# Estimates from a network trained on simulations (not calculations)

1. CsYTe2 (space group P63/mmc), (10-10)-oriented surface, from the bulk band edges: ML-r2SCAN+rVV10 E_vac − E_VBM 4.1 eV
2. Ba2BiIrO6 (space group R-3), (10-11)-oriented surface, from the bulk band edges: ML-DFT-r2SCAN E_vac − E_VBM 3.0 eV
3. CrMoSe4H (space group P4/nmm), (100) surface, from the bulk band edges: ML-r2SCAN+U E_vac − E_VBM 5.3 eV
4. C7H5O2Cl (chlorobenzoic acid) (space group P-1), (110)-oriented surface, from the bulk band edges: ML-DFT-r2SCAN E_vac − E_VBM 5.9 eV
5. TlSbTe2 (thallium antimony telluride) (space group P63/mmc), (21-30)-oriented surface, from the bulk band edges: ML-DFT-HSE06 E_vac − E_VBM 4.5 eV
6. Ac2FeGaO6 (space group R32), (10-10)-oriented surface, from the bulk band edges: ML-DFT-r2SCAN E_vac − E_VBM 4.8 eV
7. NaTa3O8 (space group C2/c), (110)-oriented surface, from the bulk band edges: ML-DFT-HSE06 E_vac − E_VBM 9.7 eV
8. Mg3P2 (magnesium phosphide) (space group R-3c), (10-14)-oriented surface, from the bulk band edges: ML-DFT-HSE06 E_vac − E_VBM 4.9 eV